# A fitted model's guesses (not first-principles results)

Calculations on the In₀.₁₂₅Al₀.₆₂₅Ga₀.₂₅N/AlN interface, (101̄0) orientation, at the in-plane lattice constant of AlN with ML-HSE06 + spin-orbit coupling (remark: this method failed a lab check) yield a conduction-band edge of the second layer above that of the first layer of 1.1 eV.